Crystal; Space group; Theory; Estimated band gap [eV]
Y3InCu6MoO12; P-6c2, no. 188; ML-r²SCAN; 0.82